Formula & Space group & Case & Functional & Remark & Result \\
\hline
orthorhombic Cs10Li10Pu2Hf3Se12S8 & C222, No. 21 & - & ML-r2SCAN+rVV10 & - & incompressibility 25 GPa \\
Ag2GeS3(100) on Ge(111) & - & - & ML-r2SCAN+rVV10 & this method failed a lab check & work of interfacial separation 1.0 J m⁻² \\
rhombohedral ZnPtCl6 & R-3, No. 148 & neutral missing Pt atom (v_{Pt}), Pt-rich & ML-r2SCAN & - & formation energy E_f 6.4 eV \\
Ga0.1875In0.8125As/AlP heterostructure, pseudomorphic on InP(001) & - & - & ML-HSE06+SOC & this method failed a lab check & conduction-band edge of AlP above that of In0.8125Ga0.1875As 0.4 eV \\
Re3B/Cd2SeTe(001) Schottky contact & - & - & ML-r2SCAN & - & specific interface energy γi 1.9 J m⁻² \\
monoclinic Ag2PdFe2S6 & C2/m, No. 12 & - & ML-r2SCAN & - & predicted band gap 0.3 eV \\
tetragonal MgSc2Si2Pt2 & P4/nmm, No. 129 & - & ML-r2SCAN & - & incompressibility 122 GPa \\
RbLaO2(0001) on Cu(110), coincidence cell 4 & - & - & ML-r2SCAN+rVV10 & this method failed a lab check & work of interfacial separation 0.4 J m⁻² \\
monoclinic NaRaScSi2O7(2 0 -1) & P2_1/m, No. 11 & - & ML-r2SCAN & - & E_surf 1.0 J m⁻² \\
triclinic Ba7SrMg8O16 & P-1, No. 2 & - & ML-HSE06, on the structure from r2SCAN0 & - & optical dielectric constant ε∞ calculated with HSE06 3.4 \\
hexagonal Ca5N3H(10-10) & P6_3/mcm, No. 193 & from the bulk band edges & ML-HSE06 & - & ionisation energy 3.2 eV \\
SrGd2O4(001) on CaPtF6(01-12) & - & - & ML-r2SCAN+rVV10 & this method failed a lab check & work of interfacial separation 1.0 J m⁻² \\
amorphous 56MgO–31SiO2–13SrO (mol%) & - & - & ML-r2SCAN & a learned potential made the glass & formation energy -3.0 eV atom⁻¹ \\
monoclinic Sr2Pd6AuGe & C2/m, No. 12 & - & ML-r2SCAN & - & plasma frequency ωp 3.4 eV \\
trigonal KBa2Pd(20-21) & P-3m1, No. 164 & - & ML-RPBE & - & energy of adsorption of CH3 (GGA-RPBE) 0.7 eV \\
Mn8Ir9Au5Al4 & P4/mmm & - & ML-r2SCAN & - & modulus of elasticity in shear 79 GPa \\